Surrogate-model predictions

Fm$\bar{3}$m SrF$_2$(111)/Pnma TaVO$_5$(010) interface
functional: estimated r²SCAN+rVV10
work of separation: 0.45 J/m²

P6$_3$mc PbI$_2$(0001)/Pm$\bar{3}$m CsPbCl$_3$(100) interface
functional: estimated r²SCAN+rVV10
work of separation: 0.22 J/m²